# Machine-learning estimates for real and hypothetical materials (not simulated directly)

ML-r2SCAN+rVV10 run on tetragonal FePd(001) on top of cubic TaC(100) (remark: this method failed a lab check) finished: work of separation = 3.20 J/m²
ML-r2SCAN with HSE06 band edges run on film of WIr on GaAs(001) (remark: this method failed a lab check) finished: electron barrier = 0.67 eV
ML-r²SCAN run on amorphous SiO2/HfO2 gate stack with 50% Ho–50% Sr oxide dipole layer (remark: a learned potential made the glass; this method failed a lab check; the HfO2 is largely crystalline) finished: threshold shift = -0.806 V
ML-HSE06 run on K8As2Te (space group R-3m), (0001) surface, from the bulk band edges finished: ionization potential = 2.36 eV
ML-r²SCAN run on gadolinium titanium tantalate (GdTiTaO6) (space group No. 30) finished: electron effective mass = 4.8 m_e
ML-HSE06 + SOC run on junction between ZnS0.875Se0.125 and GaAs on a (110) ZnS substrate (remark: this method failed a lab check) finished: hole barrier from the first layer into the second = -1.76 eV
ML-r2SCAN+rVV10 run on amorphous arsenic-selenium-sulfur (4 at.% As, 29 at.% Se and 67 at.% S) (remark: a learned potential made the glass) finished: Young's modulus = 10.6 GPa
ML-r2SCAN+rVV10 run on Mo(110)/Pt2Si(101) (ThH2 type) (remark: this method failed a lab check) finished: work of separation = 3.82 J/m²